Estimates for ideal, clean interfaces

At the ML-estimated r²SCAN+rVV10 level, hexagonal V2AlC(0001)/tetragonal MoSi2(110) shows an interfacial work of separation of 5.13 J m⁻².